{"formula": "PbTi3O7(001)/CdCN2(11-20) junction", "xc": "ML-r2SCAN+rVV10", "remark": "this method failed a lab check", "work of interfacial separation [J/m2]": 0.95}
{"formula": "P41212 Ti5Si4(001) on Pn-3m SiC2N4(111)", "xc": "ML-r2SCAN+rVV10", "remark": "this method failed a lab check", "work of interfacial separation [J/m2]": 1.92}
{"formula": "Tm2O2S(0001)/V2MoO8(010) junction", "xc": "ML-r2SCAN+rVV10", "remark": "this method failed a lab check", "work of interfacial separation [J/m2]": 1.42}
{"formula": "Sb2TeSe2(0001)/tetragonal YSi2(001) junction, coincidence cell 2", "xc": "ML-r2SCAN+rVV10", "remark": "this method failed a lab check", "work of interfacial separation [J/m2]": 0.43}
{"formula": "Im-3m W(100) on F-43m AlAs(100)", "xc": "ML-r2SCAN+rVV10", "remark": "this method failed a lab check", "work of interfacial separation [J/m2]": 3.79}
{"formula": "MoB2(01-12)/TiN(100) junction", "xc": "ML-r2SCAN+rVV10", "remark": "this method failed a lab check", "work of interfacial separation [J/m2]": 2.53}
{"formula": "Hf(10-10)/ScAlO3(100) junction, coincidence cell 2", "xc": "ML-r2SCAN+rVV10", "remark": "this method failed a lab check", "work of interfacial separation [J/m2]": 2.32}
{"formula": "Ca2Ge(001)/GeSe(100) junction", "xc": "ML-r2SCAN+rVV10", "remark": "this method failed a lab check", "work of interfacial separation [J/m2]": 1.12}